Formula	Space group	System	Theory	Remark	Result
amorphous lanthanum silicon titanium oxide (La0.42Si0.29Ti0.29O1.79)	-	-	ML-HSE06	a learned potential made the glass	predicted gap with tail states 4.8 eV
Na3InBr6	P42/m, no. 84	-	ML-r²SCAN+rVV10	-	hole mass 4 m_e
amorphous Si95Cu5 oxynitride with 77% N	-	-	ML-r²SCAN+rVV10	a learned potential made the glass	density 3.0 g/cm³
Ta6Sb5Ru	Immm, no. 71	(001) surface plane	ML-r²SCAN	-	surface energy 0.5 J/m²
cubic La(111) on a Mg(10-10) substrate, lattice match 3	-	-	ML-r²SCAN+rVV10	this method failed a lab check	work of separation 1.6 J/m²
K4Na2BiP	P-6m2, no. 187	Vac_Na×, Na-rich	ML-r²SCAN+rVV10	-	defect formation energy 1.0 eV
Fe5AlSi4	P212121	(001) surface	ML-r²SCAN	-	work function 4.5 eV
ordered Cs1.5K0.5RbBiS3	Cc, no. 9	-	ML-r²SCAN+rVV10	-	mean lattice thermal conductivity with one isotope of each element at 300 K by the Boltzmann equation in r2SCAN 0.27 W/(m K)
CoAl5Te3O18	P42nm	-	ML-r²SCAN	-	bulk modulus 235 GPa
ordered Hg0.25Zn0.75Te	Pmn21, no. 31	Al_Zn	ML-HSE06	further charges may be stable	transition level above valence band (+1/0) 1.6 eV
amorphous silicon tantalum yttrium oxide (Si0.52Ta0.28Y0.2O2.04)	-	-	ML-HSE06	a learned potential made the glass	predicted gap with tail states 5.2 eV
Nb3Te2	C2/m, no. 12	vacancy-mediated Te self-diffusion, path: the easiest	ML-r²SCAN+rVV10 on a learned potential's paths	-	migration barrier 1.6 eV
InTe(100)/GeS(100)	-	-	ML-r²SCAN+rVV10 with HSE06 band edges	this method failed a lab check	electron barrier 1.0 eV
PbBi3	Im-3m	(321) surface	ML-r²SCAN+rVV10	-	work function 4.0 eV
Y4Fe2O9	P21/c	Mg on Y's site	ML-DD-RSH-CAM	further charges may be stable	transition level above valence band (0/-1) 1.9 eV
Co(0001) in contact with YAlO3(010)	-	-	ML-r²SCAN+rVV10 with HSE06 band edges	-	electron barrier 4.0 eV
amorphous Si93Zr7 oxynitride with 31% N	-	-	ML-r²SCAN+rVV10	a learned potential made the glass	Young's modulus 117 GPa
CsKO	Ama2, no. 40	-	ML-r²SCAN	-	electronic permittivity by r2SCAN 3.5
Sr2HfTaO6	I4/m, no. 87	-	ML-r²SCAN	-	shear modulus 84 GPa
Y12Ni6In	P-31m	-	ML-r²SCAN	-	energy of formation -0.3 eV per atom
Sr2TiIrO6	Fm-3m, no. 225	-	ML-r²SCAN	-	predicted band gap 0.0 eV
Hf3Mn2Ga	P4/mmm, no. 123	-	ML-r²SCAN	-	plasma frequency 3.1 eV
ordered AgThNTe0.5S0.5	R3m, no. 160	(10-14) surface plane	ML-r²SCAN	-	surface energy 0.6 J/m²
Sc3InN(100) on a Mo(111) substrate	-	-	ML-r²SCAN+rVV10	this method failed a lab check	work of separation 3.6 J/m²